Calculated results with some random noise added

1. monoclinic HfO2 [P21/c], nearest-neighbour configuration of a single In atom replacing Hf and La at a site normally held by Hf: approximate HSE06 (remark: the host may rearrange around In_Hf–La_Hf(0)) pair binding energy at total charge 0 1.01 eV
2. zinc-blende InP, Be_In-Cd_In complex: approximate HSE06 (remark: the host may rearrange around Be_In–Cd_In(0)) binding energy with the Fermi level at the valence band's top 0.3 eV
3. beta-Ga2O3 [C2/m], nearest-neighbor pair of a S_O substitution and carbon substituting for oxygen: approximate HSE06 (remark: the host may rearrange around C_O(+2)) complex binding energy, C_O(+2) + S_O(0) → C_O–S_O(+2) 0.86 eV
4. wurtzite BeO, vacancy of O next to a vacancy of O: approximate HSE06 energy lowering upon pairing, v_O(0) + v_O(+1) → v_O–v_O(+1) 0.24 eV